According to ML-r2SCAN+rVV10, GeI4 in P21/c, #14 has a hole mass of 2.59 m0. According to ML-r2SCAN+U, CdFe2(PO4)2(OH)2·8H2O in P-1 has a hole mass of 16.4 m0.